Output of a DFT surrogate.

Crystal & Space group & System & Method & Result \\
\hline
Nb$_4$Ni$_4$Sn$_7$ & No. 139 & - & ML-r²SCAN & mean phonon frequency 151 cm-1 \\
CoGa$_2$AsSe$_2$ & No. 119 & - & ML-r²SCAN & mean phonon frequency 172 cm-1 \\
Mg4Mn7P6 & Im-3m & - & ML-r²SCAN & interband ε2 (1.5 eV) 18.6 \\
BaRhGe & No. 198 & - & ML-r²SCAN & zero point energy 22.9 meV/atom \\
AlPbF$_7$ & No. 4 & - & ML-r2SCAN shifted to the HSE06 gap & onset of direct absorption at 1 per μm 4.58 eV \\
δ-Ni$_2$Si(100) on silica(100) [P4$_1$2$_1$2] & - & - & ML-r2SCAN+rVV10 & shortest distance across 1.75 Å \\
Pd$_3$InSb$_2$ & No. 71 & - & ML-r2SCAN+rVV10 & elastic constant (C11) 149 GPa \\
PdBr$_4$ & No. 43 & - & ML-r2SCAN shifted to the HSE06 gap & refractive index at 589 nm (along c) 3.39 \\
Lu$_{10}$Ga$_{15}$Fe$_2$Co$_6$ & No. 38 & - & ML-r²SCAN & resistivity times mean free path 35.3 ×10⁻¹⁶ Ω m² \\
Hg2BeZnSe4 & I-42m & - & ML-r2SCAN+rVV10 and r2SCAN & largest longitudinal g 35 mV m/N \\
NaSnAg & No. 74 & - & ML-r²SCAN & width of hyperbolic range 0.000 eV \\
Nb$_2$SiAg$_6$O$_{10}$ & No. 31 & - & ML-r²SCAN & bulk over shear modulus 4.99 \\
CaCu2Ge3Pd2S10 & I-42m & - & ML-r²SCAN & hole mass (in the ab plane) 2.16 m_e \\
BaAg$_2$GeTe$_4$ (10$\bar{1}$0) & No. 152 & from the bulk band edges & ML-HSE & electron affinity 3.89 eV \\
caesium hexachloroniobate(V) & No. 191 & - & ML-r2SCAN + spin-orbit coupling & conduction spin splitting 0.0 meV \\
In$_2$Ni$_4$TeP$_3$ & No. 99 & - & ML-r²SCAN & longitudinal sound speed 4.45 km/s \\
PdAuZn$_3$ & No. 107 & - & ML-r²SCAN & elastic constant (C12) 121 GPa \\
LaAl3Cu2 & Fd-3m & - & ML-r²SCAN & plasmonic quality −ε1/ε2 at 633 nm 0.19 \\
SrMnTeO$_6$ & No. 123 & - & ML-r²SCAN & highest longitudinal phonon frequency at gamma 737 cm-1 \\
Mg3CdSe4 & Pm & - & ML-r2SCAN+rVV10 and r2SCAN & largest clamped film e31f 0.359 C/m² \\
Zr6NbVZn4Sb4 & P4/mmm & - & ML-r²SCAN & mean sound speed 3.08 km/s \\
KInI$_6$ & No. 2 & - & ML-r2SCAN+rVV10 & predicted band gap with spin-orbit coupling 1.65 eV \\
Sr$_2$Ga$_3$SbPt$_2$Rh$_2$ & No. 164 & - & ML-r²SCAN & states at the Fermi level 0.392 per eV per atom \\
ordered Pt$_3$Si$_{0.5}$Sn$_{0.5}$ & No. 187 & - & ML-r²SCAN & Poisson ratio 0.411 \\